Cu2ZnGeSe4 [I-42m], Li on Zn's site, in the growth that favours it most
functional: ML-r2SCAN with HSE06 band edges
remark: further charges may be stable
formation energy with the Fermi level at midgap: 0.16 eV

zabuyelite-structured Li2CO3 (001)–Al (001) interface
functional: ML-r2SCAN+rVV10 with HSE06 band edges
electron injection barrier: 3.29 eV